crystal & symmetry & theory & predicted band gap E$_g$ [eV] \\
\hline
monoclinic NbIn$_2$Sn$_2$O$_7$ & P2$_1$ & ML-HSE06 & 0.53 \\
triclinic As$_2$F$_{13}$ & P$\bar{1}$ & ML-HSE06 & 3.06 \\